Estimates from a network trained on simulations (not calculations).

Task: estimate the ML model of a learned potential result for a-SiO2-Al2O3-Y2O3 (21.4 mol% Al2O3 and 4.4 mol% Y2O3, balance SiO2).
Answer: mass density ρm 2.57 g cm⁻³